Estimates, from a fitted model

ML-estimated forbidden gap of Sc3In2H3Se6 is 0.86 eV at RT.

ML-estimated forbidden gap of MgNd2Cu0.2Zn0.8S5 is 1.88 eV at RT.

ML-estimated forbidden gap of Hg₀.₉Cd₀.₁Te is 0.00 eV at RT.

ML-estimated static dielectric constant of Mg₀.₁Fe₁.₉O₃ (R3̄c, No. 167) is 28.0 at RT.

ML-estimated mean atomic volume of BaSn2As2 is 28.9 Å³ at RT.

ML-estimated refractive index of Ag₂Sr₁.₈₄Ba₀.₁₆Se₃O₁₂ is 1.77 at RT.

ML-estimated Debye θ of Re₀.₅Mo₀.₅ is 432 kelvins at RT.

ML-estimated forbidden gap of Gd₀.₈₉Eu₀.₁₁H₃O₃ (space group P6₃/m, No. 176) is 4.95 eV at RT.

ML-estimated forbidden gap of AlSb₂Se₄Br is 0.85 eV at RT.

ML-estimated forbidden gap of Rb₂.₈K₀.₂AlP₂ is 2.79 eV at RT.

ML-estimated mean atomic volume of ZrAlRe is 17.26 Å³ at RT.

ML-estimated lattice constant a of LuSb₆Rh₆ (space group P6/mmm, No. 191) is 7.8 Å at RT.

ML-estimated mean atomic volume of RbFC₂N₂ is 17.49 Å³ at RT.

ML-estimated thermal conductivity λ of ErCo₀.₉₈Ni₀.₀₂O₂.₉₈₂ is 3.46 W m⁻¹ K⁻¹ at RT.

ML-estimated forbidden gap of EuBi₄S₇ is 1.05 eV at RT.

ML-estimated phonon thermal conductivity of Er₀.₉Cu₀.₁NiSb is 2.58 W/(m K) at RT.